Estimated by a model fitted to DFT

ML-r2SCAN+rVV10 run on Ca(111) in contact with CaWO4(112) (remark: this method failed a lab check: a work of adhesion's change between two substrates) finished: work of interfacial separation per unit area = 1.2 J/m2
ML-r2SCAN+rVV10 run on Mo2N(101) on MgAg(110) finished: interface separation energy = 2.9 J/m2
ML-r2SCAN+rVV10 run on ScSb(100) on LaPt2(100) finished: interface separation energy = 1.8 J/m2
ML-r2SCAN+rVV10 run on I4/mcm Ta2B(001) on F-43m CuI(110) (remark: this method failed a lab check: work of separation) finished: interface separation energy = 1.7 J/m2
ML-r2SCAN+rVV10 run on Al4CO4(110) on trigonal La2O3(0001) finished: interface separation energy = 1.5 J/m2
ML-r2SCAN+rVV10 run on Fdd2 Ag2O3(010) on P2/c ZnWO4(110) finished: interface separation energy = 1.6 J/m2
ML-r2SCAN+rVV10 run on P-3m1 Sm2O2S(0001) on Cmce P(010) finished: interface separation energy = 0.4 J/m2
ML-r2SCAN+rVV10 run on Fd-3m ScNi2(111) on P4/mmm Ba2Nb5O9(001) finished: interface separation energy = 2.8 J/m2
ML-r2SCAN+rVV10 run on TmTl(100) on Cu2MgSiS4(010) (remark: this method failed a lab check: work of separation) finished: interface separation energy = 2 J/m2
ML-r2SCAN+rVV10 run on CaTi2O4(001) on TiRe(100) finished: interface separation energy = 2.8 J/m2
ML-r2SCAN+rVV10 run on Tl(0001) on YB2(10−11) (aluminium diboride structure) (remark: this method has passed no lab check, and failed one on pairs that react) finished: work of interfacial separation per unit area = 1.5 J/m2
ML-r2SCAN+rVV10 run on Sc5Si3(0001) on Gd3BiO3(001) (remark: this method failed a lab check: work of separation) finished: interface separation energy = 2.2 J/m2